# Values estimated by a neural network for materials that may not exist (not calculations)

[ML-r2SCAN+rVV10 with HSE06 band edges] SrCl₂(111) [Fm3̄m]/Gd₃BiO₃(001) [C2/m] (remark: 4f levels left out): band offset VBM(SrCl₂) − VBM(Gd₃BiO₃) = -5.93 eV
[ML-r2SCAN+rVV10] SiBrF₃ (P2₁, #4), (101)-oriented surface: surface energy per unit area = 0.10 J m-2
[ML-r2SCAN and r2SCAN+rVV10] Gd₂Se₂BrCl (C2, #5): ε_∞ = 5.30
[ML-DFT (r2SCAN)] YBi₇Ge₆O₂₄ (R3, #146): ε_∞ = 4.43
[ML-hybrid DFT (HSE06)] Co(GeH4N2S)2(SGeN)2 (P-1): ε_∞ = 4.06
[ML-r2SCAN+rVV10 with HSE06 band edges] Mg₂V₂O₇(001) [P1̄]/MgI₂(0001) [P3̄m1]: band offset VBM(Mg₂V₂O₇) − VBM(MgI₂) = -1.67 eV
[ML-r2SCAN with hybrid band edges] GaN–Al₀.₇Y₀.₃O₀.₆N₀.₆ interface (remark: a learned potential made the glass; this method failed a lab check): band offset CBM(Al₀.₇Y₀.₃O₀.₆N₀.₆) − CBM(GaN) = 1.28 eV
[ML-DFT (r2SCAN)] MgPd2Mn2 (I4/mmm), neutral Pd vacancy, Pd-rich: energy of formation = 1.87 eV
[ML-DFT (r2SCAN)] KTa₅O₁₃ (R3̄, #148): shear elastic modulus = 58 GPa
[ML-DFT (r2SCAN)] amorphous Ti₀.₈₅Zn₀.₁₅Ox (remark: a learned potential made the glass): low-frequency dielectric constant = 30.1
[ML-DFT (r2SCAN)] Ni₅PdP₂ (Immm, #71): estimated band-gap energy = 0.00 eV
[ML-DFT (r2SCAN)] DyAl31O48 (P1), (111) surface: surface energy per unit area = 1.76 J m-2